Surrogate-model predictions for real and hypothetical materials.

Task: estimate the ML-r2SCAN+rVV10 result for Ni-Al-H glass (33 at.% Al and 3 at.% H, balance Ni, mass density 2.449 g cm⁻³) (remark: a learned potential made the glass).
Answer: energy of formation from the elements -0.21 eV atom⁻¹

Task: estimate the ML-r2SCAN+rVV10 with HSE06 band edges result for a HfTe₂ contact to monolayer ZrS₃ (remark: this method failed a lab check).
Answer: Schottky barrier Φ_n 0.27 eV

Task: estimate the ML-r2SCAN+rVV10 result for the (102) facet of tetragonal NaBaSb₂Te₄ in I4mm.
Answer: E_surf 0.35 J/m2

Task: estimate the ML-r2SCAN+rVV10 with HSE06 band edges result for monolayer GaS on PdBi2 (remark: this method failed a lab check).
Answer: Schottky barrier Φ_n 0.38 eV

Task: estimate the ML-r2SCAN result for trigonal Y₃Pd₃Rh in P3̄m1.
Answer: Drude plasma energy ħΩ_p 3.36 eV

Q: What does ML-r2SCAN+rVV10 with HSE06 band edges give for Fe(Zn) in defect chalcopyrite ZnAl₂Te₄ (remark: further charges may be stable)?
A: The (+/0) defect level above the top of the valence band is 0.30 eV.

Q: What does ML-r2SCAN give for tetragonal TiFe₂Pt₉ in P4/mmm?
A: The Drude plasma energy ħΩ_p is 3.36 eV.

Task: estimate the ML-HSE06, on the structure from r2SCAN+U result for monoclinic Gd₁₂Al₁₂O₃₅ in Pm.
Answer: high-frequency relative permittivity 4.20

Q: What does ML-r2SCAN give for Ba4SrCoSi6 in Pm?
A: The predicted band gap is 0.00 eV.

Task: estimate the ML-r2SCAN+rVV10 result for Cu₃Au(111) (Pm3̄m)/AgI(111)A (F4̄3m), lattice match 3 (remark: this method failed a lab check).
Answer: work of separation per unit area 0.92 J/m2

Q: What does ML-r2SCAN+rVV10 give for Tl(0001) on V-ended V3Si(111) (A15 structure) (remark: this method failed a lab check)?
A: The interface separation energy is 1.93 J/m2.

Task: estimate the ML-HSE06 with spin–orbit coupling result for the interface of In₀.₃₇₅Al₀.₃₇₅Ga₀.₂₅As₀.₈₁₂₅P₀.₁₈₇₅ with Al₀.₆₂₅Ga₀.₃₇₅As₀.₄₃₇₅Sb₀.₅₆₂₅, strained to In₀.₄₃₇₅Al₀.₅₆₂₅As (001) (remark: this method failed a lab check).
Answer: CBM of Al₀.₆₂₅Ga₀.₃₇₅As₀.₄₃₇₅Sb₀.₅₆₂₅ relative to In₀.₃₇₅Al₀.₃₇₅Ga₀.₂₅As₀.₈₁₂₅P₀.₁₈₇₅ 0.53 eV

Task: estimate the ML-r2SCAN with hybrid band edges result for the a-Al₀.₈Ti₀.₂O₁.₆–4H-SiC interface (remark: a learned potential made the glass; this method failed a lab check).
Answer: conduction band discontinuity (barrier for electrons) 0.50 eV

Q: What does ML-r2SCANh give for orthorhombic VO(AsO₄) in Cmcm?
A: The formation energy is -1.85 eV atom⁻¹.

Q: What does ML-r2SCAN give for Na2LiBiO4 in P-1?
A: The direction-averaged phonon thermal conductivity of the isotopically pure crystal at 300 K from the Boltzmann transport equation with r2SCAN is 2.74 W/m·K.

Task: estimate the ML-r2SCAN+U+rVV10 result for monoclinic FrKFe₂Cl₈ in C2/m.
Answer: m_h 5.4 m₀

Q: What does ML-r2SCAN give for SiLaON glass (34.9 at.% Si, 3 at.% La, 37.2 at.% O and 24.8 at.% N) (remark: a learned potential made the glass)?
A: The form. energy is -2.14 eV atom⁻¹.

Task: estimate the ML-r2SCAN result for ScGa7O12 in Pbam.
Answer: electronic part of the relative permittivity at the r²SCAN level 3.92

Task: estimate the ML-r2SCAN result for trigonal Y₄Ni in P3̄m1.
Answer: predicted band gap 0.00 eV

Q: What does ML-r2SCAN give for a-SiO₂/(Tb,V)O_x/a-HfO₂ (Tb:V = 75:25 in the interlayer) (remark: a learned potential made the glass; this method failed a lab check; the HfO2 is largely crystalline)?
A: The threshold voltage shift is -0.314 V.

Q: What does ML-r2SCAN give for monoclinic Mn₃Al₅Sn₁₀Ru₆ in Cm?
A: The compression modulus is 114 GPa.

Task: estimate the ML-r2SCAN with hybrid band edges result for the a-Ca₀.₅La₀.₅O₁.₅In₀.₁₇–4H-SiC interface (remark: a learned potential made the glass; this method failed a lab check).
Answer: conduction band discontinuity (barrier for electrons) -0.63 eV

Task: estimate the ML model of a dielectric-dependent hybrid with spin–orbit coupling result for the interface of BaZr₀.₇₅Ti₀.₂₅O₃ with PbHf₀.₅Ti₀.₅O₃, strained to SrHfO₃ (001) (remark: this method failed a lab check).
Answer: CBM of PbHf₀.₅Ti₀.₅O₃ relative to BaZr₀.₇₅Ti₀.₂₅O₃ -0.12 eV

Task: estimate the ML model of a dielectric-dependent hybrid with spin–orbit coupling result for the interface of CaHfO₃ with KTa₀.₅Nb₀.₅O₃, strained to KTa₀.₅Nb₀.₅O₃ (001) (remark: this method failed a lab check).
Answer: VBM of CaHfO₃ relative to KTa₀.₅Nb₀.₅O₃ -0.32 eV